These calculated values have been blurred a little, so none is exact

monoclinic HfO2 (P21/c), 1NN complex of Sc on the Hf sublattice with one F atom in an interstitial position
functional: approximate HSE06
remark: the host may rearrange around Sc_Hf–F_i(-1); Sc_Hf–F_i can rearrange into a lower defect
transition level above valence band (-1/-2): 1.45 eV

hexagonal La2O3, nearest-neighbour pair of an extra H atom between lattice sites and Zr occupying one La site
functional: approximate HSE06
0/-2 ionization level above the VBM: 5.14 eV

4H-SiC (P63mc), nearest-neighbor pair of a C_i interstitial and substitutional Ge on the Si sublattice
functional: approximate HSE06
position of the +2/+1 level above the VBM: 0.96 eV

corundum (Al2O3), vacant Al site
functional: approximate HSE06
remark: v_Al(+3) can rearrange into a lower defect; the host may rearrange around v_Al(+3); v_Al(+2) can rearrange into a lower defect; the host may rearrange around v_Al(+2); v_Al can rearrange into a lower defect
thermodynamic charge transition level (+3/+2) from the valence band: 0.3 eV

wurtzite GaN, nearest-neighbour pair of one As atom in place of a host N atom and B at a site normally held by Ga
functional: approximate HSE06
transition level above valence band (+1/0): 0.13 eV

monoclinic ZrO2, first-neighbour pair formed by La on the Zr sublattice and Ge substituting for Zr
functional: approximate HSE06
remark: the host may rearrange around Ge_Zr–La_Zr(+1)
transition level above valence band (+1/0): 0.64 eV

wurtzite ZnO, complex of one N atom in place of a host O atom and the N-on-O substitution at nearest-neighbour separation
functional: approximate HSE06
E(-1/-2) − E_VBM: 2.28 eV

β-Ga2O3 (C2/m), complex of Fe occupying one Ga site and the Hf_Ga substitutional defect at nearest-neighbour separation
functional: approximate HSE06
transition level above valence band (+1/0): 2.6 eV

alpha-quartz SiO2 (P3221), substitutional As on the Si site with S substituting for O as its nearest neighbour
functional: approximate HSE06
transition level above valence band (+1/0): 4.27 eV

rock-salt MgO, nearest-neighbor pair of substitutional scandium on the magnesium sublattice and lithium substituting for magnesium
functional: approximate HSE06
remark: at or just beyond a band edge in HSE06
ε(0/-1) referenced to the valence band edge: 6.66 eV

wurtzite AlN, single Mg atom replacing Al with the Be_Al substitutional defect as its nearest neighbour
functional: approximate HSE06
ε(+1/0) referenced to the valence band edge: -0.27 eV

hafnon, HfSiO4, one Si atom in place of a host Hf atom next to one P atom in place of a host Si atom
functional: approximate HSE06
transition level above valence band (+1/0): 4.87 eV